Surrogate-model predictions for possibly hypothetical materials (not simulated directly)

formula  symmetry  case  method  work function [eV]
Lu2TiSi2  P4/m  (211) surface  ML-DFT (r2SCAN)  3.7
RhLaTe  Pnma  (100) slab  ML-DFT (r2SCAN)  2.5